A fitted model's guesses for real and hypothetical materials (not calculations):

Fm-3m PrH2(111) on P-4m2 InGaSb2(100) [zincblende (110)] by ML-r2SCAN+rVV10 with HSE06 band edges (remark: this method failed a lab check; 4f levels left out) -> barrier height Φ_Bn -0.10 eV
hexagonal ZrB2(10-11)/Ge2N2O(010) [Cmc21] by ML-r2SCAN+rVV10 with HSE06 band edges (remark: this method failed a lab check) -> barrier height Φ_Bn 1.45 eV
bct In(101)/cubic PbSe(100) by ML-r2SCAN+rVV10 with HSE06 band edges (remark: this method failed a lab check) -> barrier height Φ_Bn -0.32 eV
cubic TiW(100) [bcc (100)]/cubic C(110), fit 3 by ML-r2SCAN+rVV10 with HSE06 band edges (remark: this method failed a lab check) -> barrier height Φ_Bn 4.36 eV
orthorhombic Cr3C2(001)/monoclinic Nb2O5(100) by ML-r2SCAN+rVV10 with HSE06 band edges (remark: this method failed a lab check) -> barrier height Φ_Bn 0.47 eV
CuAu-I-type MnPt(110)/zircon-type TaBO4(110) by ML-r2SCAN+rVV10 with HSE06 band edges (remark: this method failed a lab check) -> barrier height Φ_Bn 1.30 eV
Fe2P-type Pd2Si(11-21)/tetragonal Ba2ZnN2(110), fit 4 by ML-r2SCAN+rVV10 with HSE06 band edges (remark: this method failed a lab check) -> barrier height Φ_Bn 0.12 eV
P63/mmc Zn(0001) on P63/m Ba4Ta2O9(0001) by ML-r2SCAN+rVV10 with HSE06 band edges (remark: this method failed a lab check) -> barrier height Φ_Bn 2.89 eV